ML-r2SCAN+rVV10 with HSE06 band edges predicts that the B-type pentoxide-type Nb2O5(110)–Y(0001) interface has an Ec − EF at the interface of 0.33 eV.
ML-r2SCAN+rVV10 with HSE06 band edges gives Au(001) on Nb2O5(100) (B-type pentoxide structure) an Ec − EF at the interface of 0.42 eV.